# Learned estimates of DFT results for materials that may not exist

Ir6 Ni1 Ti1 in #123 was studied in ML-r²SCAN, where its minimum unscreened plasma frequency equals 4.69 eV. Au1 P1 Si1 in #160 was studied in ML-r²SCAN+rVV10, where its frequency of the highest phonon mode equals 584 cm⁻¹. Within ML-r²SCAN, Al1 Ga2 In1 Se6 in #41 is found to have a frequency of the highest polar LO mode of 399 cm⁻¹. Within ML-r²SCAN with HSE06 band edges, Li substituting for Hg in Hg1 S2 Se2 Zn3 in #5 (at the allowed chemical potentials that minimize its formation energy) (remark: further charges may be stable) is found to have an energy of formation for net charge -1 with the electron chemical potential at the VBM of 1.00 eV. Ca1 Se2 Sr1 in #117 (at a temperature of 300 K) was studied in ML-r²SCAN+rVV10, where its heat-capacity-weighted anharmonic linewidth-to-frequency ratio in percent equals 0.88. Within ML-PBEsol, Pd2InGa in P4/mmm is found to have a crystallographic density D_x of 10.5 g/cm³. Y3Ni9P6Ir2Ru3 in Cmcm was studied in ML-r²SCAN, where its mean sound velocity v_m equals 3.46 km s⁻¹. Within ML-r²SCAN, Au1 Rh4 Zn5 in #123 is found to have an imaginary part of the interband dielectric function at 2 eV of 16.0. Within ML-r²SCAN+rVV10 shifted to the HSE06 gap, Ag3 I1 Se1 in #4 is found to have a threshold energy for direct absorption of 10 per micrometer of 2.49 eV. Within ML-r²SCAN, a (11-1) slab of La1 Nb1 O6 Sr2 in #12 is found to have a scalar surface stress ½ Tr f (positive if tensile) of 0.49 N/m. As6 Ba5 Mo6 O5 S36 Se1 in #111 (at a temperature of 300 K) was studied in ML-r²SCAN, where its ω at 50% κ_ph accumulation equals 25.7 cm⁻¹. Ca2 Hf9 in #7 was studied in ML-r²SCAN, where its largest principal plasma frequency equals 2.17 eV. Fe1 Ga1 Ni1 Zr1 in #216 was studied in ML-r²SCAN, where its T_lum (film thickness 10 nm) equals 25.0 %. Mg7 S6 Se3 Si1 in #40 was studied in ML-r²SCAN + spin-orbit coupling, where its r2SCAN gap with SOC equals 3.18 eV. Ni on Ta's site in Ta2Ni3Te8 in Pbam was studied in ML-r²SCAN with HSE06 band edges (remark: further charges may be stable), where its donor level (+1/0) below E_c equals 0.54 eV. BaGaTlO4 in C2 was studied in ML-r²SCAN, where its electron-polaron mass m_pol equals 0.65 m_0. Ca1 Ge3 Rh1 in #107 was studied in ML-r²SCAN, where its C_abs/V of a small sphere in water (700–1350 nm) equals 4.18 μm²/μm³. F1 La1 Se1 in #187 was studied in ML-r²SCAN, where its hole Fröhlich coupling constant equals 2.22. Within ML-r²SCAN, P3 Pd3 Pt3 Ru2 Sr4 in #12 is found to have a C11 of 154 GPa. Within ML-r²SCAN, O20 P1 Pa4 Sb3 in #33 is found to have a max. energy harvesting FoM of 0.89 GPa. La1 Pt1 Y2 in #63 was studied in ML-r²SCAN, where its imaginary part of the interband dielectric function at 0.5 eV equals 59. Ge3 O12 Sc2 Sr3 in #230 was studied in ML-r²SCAN, where its Debye temperature from the mean phonon frequency equals 697 K. Within ML-r²SCAN, Au3 Co2 Hf6 Ru3 Zr8 in #64 is found to have a −ε_1/ε_2 at 633 nm of 0.04. Al4 Ce1 Ge4 Rh2 in #12 was studied in ML-r²SCAN, where its crystallographic density D_x equals 6.27 g/cm³. Ca2La2As14P2O45 in P-1 was studied in ML-r²SCAN, where its crystal binding energy relative to isolated atoms equals 4.59 eV per atom. Ca2 O6 V1 Zr1 in #14 was studied in ML-r²SCAN+U, where its μ_0M_s equals 0.092 T. Cr2 Ni12 Si7 in #174 was studied in ML-r²SCAN, where its imaginary part of the interband dielectric function at 1 eV equals 39.7. Within ML-r²SCAN+rVV10 with HSE06 band edges, hexagonal BN(0001) deposited on fergusonite GdNbO4(110) (remark: 4f levels left out) is found to have a CBO (BN − GdNbO4) of -0.24 eV. Cd4 O12 Si3 Te1 Zn3 in #218 was studied in ML-r²SCAN, where its isochoric specific heat capacity (298 K) equals 0.405 J g⁻¹ K⁻¹. Within ML-r²SCAN, Ge1 Hf4 Te2 in #167 is found to have a product of resistivity and electron mean free path along the most favourable axis of 31.2 ×10⁻¹⁶ Ω m². Within ML-r²SCAN+U, Au4 Cr1 Tc1 in #14 is found to have a total DOS at the Fermi energy of 0.419 per eV per atom. Within ML-r²SCAN, Hf2 Ni1 Rh5 in #55 is found to have a product of resistivity and electron mean free path along the most favourable axis of 9.5 ×10⁻¹⁶ Ω m².